Q: What does ML-r2SCAN with hybrid band edges give for a-B<sub>2</sub>Ti<sub>2</sub>Se<sub>7</sub> on Ge (remark: a learned potential made the glass; this method failed a lab check)?
A: The conduction band offset (CBO, B<sub>2</sub>Ti<sub>2</sub>Se<sub>7</sub> relative to Ge) is 1.40 eV.

Q: What does ML-r2SCAN+rVV10 with HSE06 band edges give for P-31m InSiTe3(0001) on P21/m TiS3(10-1)?
A: The band offset VBM(InSiTe<sub>3</sub>) − VBM(TiS<sub>3</sub>) is -0.01 eV.

Task: estimate the ML-r2SCAN and HSE06 result for CaAgSe<sub>2</sub>O<sub>6</sub>F<sub>4</sub> (space group Cmc2<sub>1</sub>).
Answer: total (electronic + ionic) dielectric constant 6.42

Task: estimate the ML-DFT (r2SCAN) result for Sc2Hf2P2NCl2 (space group P-3m1).
Answer: shear elastic modulus 26.3 GPa

Q: What does ML-r2SCAN+rVV10 give for Ho<sub>3</sub>Cd<sub>4</sub>In<sub>3</sub>Hg<sub>2</sub>Se<sub>15</sub> (space group C2/c) (remark: without LO-TO splitting)?
A: The highest-frequency Γ mode without LO–TO splitting is 236 cm⁻¹.

Q: What does ML-DFT (r2SCAN) give for Se as a dilute alloying solute in molybdenum (space group Im-3m)?
A: The impurity solution energy relative to its pure element is 1.50 eV.

Task: estimate the ML-DFT (r2SCAN) result for LiMg9Cu6Ir3Au12 (space group P4/mmm).
Answer: estimated E<sub>g</sub> 0.00 eV

Q: What does ML-r2SCAN+rVV10 give for C<sub>10</sub>H<sub>14</sub>LiN<sub>5</sub>O<sub>3</sub> (space group P-1)?
A: The estimated E<sub>g</sub> is 3.81 eV.

Task: estimate the ML-DFT (r2SCAN) result for a (103)-oriented surface of TaBe<sub>8</sub>Ge<sub>7</sub>As<sub>16</sub> (space group I-4).
Answer: γ<sub>surf</sub> 0.91 J m⁻²

Q: What does ML-r2SCAN+rVV10 give for non-crystalline indium-antimony-selenium (21 at.% In, 38 at.% Sb and 41 at.% Se) (remark: a learned potential made the glass)?
A: The ΔE<sub>f</sub> is -0.24 eV per atom.

Task: estimate the ML-r2SCAN with HSE06 band edges result for HfPt3 on Ga2AsP(001) (remark: this method failed a lab check).
Answer: φ<sub>Bn</sub> 1.05 eV

Q: What does ML-r2SCAN+rVV10 with HSE06 band edges give for a Ru<sub>4</sub>Si<sub>3</sub>(001) contact on InGaSb<sub>2</sub>(001) [zincblende (100)] (remark: this method failed a lab check)?
A: The φ<sub>Bn</sub> is 0.08 eV.